However they are worded, all statements below give machine-learned estimates of the named method's results, not calculations or measurements. Some random noise has been added.

Based on ML-HSE06, the binding energy (positive if they attract) (between neutral defects) for a pair made of a substitutional F impurity at the Si site and the W interstitial (F_Si–W_i) in zinc-blende SiGe (F-43m, ordered arrangement of the alloy atoms) is estimated at 2.6 eV.
System: Mn_Ge-H_Ge in diamond-cubic Ge; functional: ML-HSE06; binding energy (positive if they attract) (between neutral defects): 0.94 eV.
In the case of a defect pair of Pd substituting for Si and Sb substituting for Si (PdSi–SbSi) in zinc blende Si0.5Ge0.5 (long-range-ordered alloy), the E_bind for neutral pair from neutral constituents (positive means attraction) from ML-HSE06 is about 1.3 eV.
The ML-HSE06 number for the full dissociation energy (cost of separating the cluster into a vacancy and individual dopants, all neutral) of a vacant site bordered by three Zn and one As in substitutional positions in α-Ge is 4.2 eV.
This section concerns a vacancy of Si next to interstitial Zn in zinc-blende SiGe (F-43m, an ordered alloy), whose binding energy (positive if they attract) (between neutral defects) in ML-HSE06 is 4.0 eV.
Modelling Ta on Ge's site next to interstitial Ag in diamond-cubic Ge (Fd-3m) with ML-HSE06, one finds that the binding energy E_b for neutral pair from neutral constituents (positive if bound) is 0.80 eV.
Within ML-HSE06, the complex binding energy for neutral pair from neutral constituents (positive = bound) for Ag on Si's site next to Sn on Ge's site in zinc-blende SiGe (F-43m, an ordered alloy) comes to about 0.0 eV.
Property: interstitial detachment energy (cost of moving the added interstitial far from the cluster, all species neutral); system: the defect in diamond cubic Si (Fd-3m) made by adding one Cl atom in an interstitial position to the vacancy-dopant cluster Al4V; ML-HSE06 value: 4.99 eV.
Within the ML-HSE06 approximation, the E_b (neutral defects, positive if bound) for Cr on Ge's site next to Na on Si's site in zinc-blende SiGe (F-43m, an ordered alloy) takes the value 2.1 eV.
Checked the ML-HSE06 binding energy Eb for neutral pair from neutral constituents (positive means attraction) for Cr on Si's site next to Ni on Si's site in zinc-blende SiGe (F-43m, an ordered alloy) and got 0.38 eV.
Method: ML-HSE06; property: pairing energy (positive means attraction) for neutral pair from neutral constituents; structure: C on Ge's site next to Sb on Ge's site in zinc-blende SiGe (F-43m, an ordered alloy); value: 0.39 eV.
Going by ML-HSE06, the binding energy of the complex (neutral defects, > 0 is attractive) for Mn on Si's site next to interstitial F in diamond cubic Si (Fd-3m) should be 1.08 eV.
For a defect pair of substitutional hafnium and substitutional gallium in diamond-cubic Ge (Fd-3m, #227), we find the ML-HSE06 E_b for neutral defects (positive means attraction) to be 0.26 eV.
ML-HSE06 pair binding energy (neutral defects, energy cost of separating the pair) for a Zr substitutional adjacent to a Br substitutional in Si (elemental silicon): 2.3 eV.
This section concerns the complex formed by Li replacing Si and vanadium in an interstitial position in zinc-blende SiGe (modeled as an ordered alloy), whose pairing energy for neutral defects (energy released on pairing) in ML-HSE06 is about 2.45 eV.
ML-HSE06 predicts the total binding energy (neutral cluster relative to all its separate neutral parts, positive if bound) for a complex of one vacancy and two C and one Al on adjoining lattice sites in diamond cubic silicon (Fd-3m) to be 2.1 eV.
